Predictions of a model fitted to DFT for real and hypothetical materials (not first-principles results)

monolayer SnS2 on Sn(101); ML-r2SCAN+rVV10 with HSE06 band edges (remark: this method failed a lab check); n-type barrier height 0.2 eV